# Surrogate-model predictions for possibly hypothetical materials (not first-principles results)

[ML-r2SCAN] fcc ruthenium metal, single scandium impurity atom: solution energy relative to the elemental solute = -0.69 eV
[ML-r2SCAN+rVV10] a-S-Te-Ge (29 at.% Te and 27 at.% Ge, balance S) (remark: a learned potential made the glass): gravimetric density = 3.83 g/cm^3
[ML-r2SCAN] Ir on O-terminated diamond(110): interface energy = 3.32 J m-2
[ML-r2SCAN+rVV10] Dy4HgSe2 [Cmcm]: plasma frequency = 2.53 eV